Output of a DFT surrogate:

When Ge0.62Al0.38O1.55N0.17 glass is calculated with ML-HSE (remark: a learned potential made the glass), the estimated electronic gap counting tail states is 4.10 eV.

When amorphous antimony-tellurium-sulfur (23 at.% Sb, 44 at.% Te and 33 at.% S) is calculated with ML-r2SCAN+D3 (remark: a learned potential made the glass), the estimated E_g excluding tail states is 1.01 eV.

When amorphous silicon-arsenic-tellurium (21 at.% Si, 29 at.% As and 50 at.% Te) is calculated with ML-HSE (remark: a learned potential made the glass), the estimated E_g excluding tail states is 1.61 eV.

When a-Ta17.9Si12.4O69.7 is calculated with ML-r²SCAN (remark: a learned potential made the glass), the estimated electronic gap counting tail states is 3.89 eV.

We ran ML-HSE on a-Si18.8Mg11.2La4.2Al4.2O61.5 (remark: a learned potential made the glass) and found that its estimated electronic gap counting tail states is 5.57 eV.

When a-Ta15.4Si13.7Y5.1O50N15.8 is calculated with ML-r²SCAN (remark: a learned potential made the glass), the estimated electronic gap counting tail states is 2.82 eV.

We ran ML-HSE on a-Si23.5Hf9.7Sc2.2Mg1.9O45.2N17.6 (remark: a learned potential made the glass) and found that its estimated electronic gap counting tail states is 4.24 eV.

We ran ML-r2SCAN+D3 on amorphous antimony-selenium (32 at.% Sb and 68 at.% Se) (remark: a learned potential made the glass) and found that its estimated E_g excluding tail states is 1.05 eV.

When amorphous La62Si30Ti8 oxide is calculated with ML-HSE (remark: a learned potential made the glass), the estimated electronic gap counting tail states is 5.12 eV.

When amorphous Al68Si32 oxynitride with 34% N is calculated with ML-r²SCAN (remark: a learned potential made the glass), the estimated electronic gap counting tail states is 3.30 eV.

We ran ML-r²SCAN on a-Sr20.5Si16.5Hf3.2O59.8 (remark: a learned potential made the glass) and found that its estimated electronic gap counting tail states is 4.22 eV.

When amorphous Ga20Si11Te46Se23 is calculated with ML-r2SCAN+D3 (remark: a learned potential made the glass), the estimated E_g excluding tail states is 1.28 eV.

When a-Si20.2Ta8Ti3.8O68 is calculated with ML-r²SCAN (remark: a learned potential made the glass), the estimated electronic gap counting tail states is 3.70 eV.

When a-Si29.4Y3.1Al1.7O65.9 is calculated with ML-HSE (remark: a learned potential made the glass), the estimated electronic gap counting tail states is 6.12 eV.

When amorphous silicon-arsenic-tellurium-selenium (14 at.% Si, 17 at.% As, 64 at.% Te and 5 at.% Se) is calculated with ML-r2SCAN+D3 (remark: a learned potential made the glass), the estimated E_g excluding tail states is 1.13 eV.

When a-Ta15.48Si15.17Y0.95O64.3N4.1 is calculated with ML-r²SCAN (remark: a learned potential made the glass), the estimated electronic gap counting tail states is 3.32 eV.

When amorphous gallium-germanium-tellurium-sulfur (27 at.% Ga, 23 at.% Ge, 36 at.% Te and 14 at.% S) is calculated with ML-r2SCAN+D3 (remark: a learned potential made the glass), the estimated E_g excluding tail states is 1.34 eV.

We ran ML-HSE on a-Si21.5Y7.6Ti5.5O65.4 (remark: a learned potential made the glass) and found that its estimated electronic gap counting tail states is 4.72 eV.

We ran ML-HSE on amorphous Ge16Ga9S55Te20 (remark: a learned potential made the glass) and found that its estimated E_g excluding tail states is 1.99 eV.

When amorphous germanium-silicon-antimony-sulfur (31 at.% Ge, 31 at.% Si, 3 at.% Sb and 35 at.% S) is calculated with ML-r2SCAN+D3 (remark: a learned potential made the glass), the estimated E_g excluding tail states is 1.53 eV.

When amorphous silicon-arsenic-sulfur (7 at.% Si, 9 at.% As and 84 at.% S) is calculated with ML-r2SCAN+D3 (remark: a learned potential made the glass), the estimated E_g excluding tail states is 2.44 eV.

When a-Si18.7Y16.4Sc3O52.6N9.3 is calculated with ML-r²SCAN (remark: a learned potential made the glass), the estimated electronic gap counting tail states is 3.79 eV.

When amorphous arsenic-antimony-tellurium-sulfur (35 at.% As, 16 at.% Sb, 12 at.% Te and 37 at.% S) is calculated with ML-HSE (remark: a learned potential made the glass), the estimated E_g excluding tail states is 1.94 eV.

When amorphous germanium-selenium (13 at.% Ge and 87 at.% Se) is calculated with ML-r2SCAN+D3 (remark: a learned potential made the glass), the estimated E_g excluding tail states is 1.71 eV.